compound; space group; method; plasma energy ħω_p [eV]
PtZr3B4; Cmcm, orthorhombic; ML-DFT-r2SCAN; 3.5